Estimates for ideal, clean interfaces

IrSi(010) [Pnma]/Pb(110) [Fm-3m] stack / ML-r2SCAN+rVV10 / W_sep 1.8 J/m^2
P4/mmm FePt(001) on I41/amd YSi2(103) / ML-r2SCAN+rVV10 / W_sep 4.91 J/m^2
K(110) [Im-3m]/InP(100) [F-43m] stack / ML-r2SCAN+rVV10 (remark: this method failed a lab check: work of separation) / W_sep 1.22 J/m^2
Zr3Si(100) [P42/n]/LaMg3(110) [Fm-3m] stack / ML-r2SCAN+rVV10 / W_sep 2.3 J/m^2
Pnnm CuSe2(001) on P-62m Pt2Ge(10-11) / ML-r2SCAN+rVV10 / W_sep 1.52 J/m^2
Fd-3m ZnAl2S4(111) on P63mc CdBr2(0001) [4H polytype] / ML-r2SCAN+rVV10 / W_sep 0.5 J/m^2
TaP(001) [I41md]/SiGe(110) [F-43m] stack / ML-r2SCAN+rVV10 (remark: this method failed a lab check: work of separation) / W_sep 4.19 J/m^2
CuAl2(211) [I4/mcm]/HfSi2(010) [Cmcm] stack / ML-r2SCAN+rVV10 / W_sep 3.23 J/m^2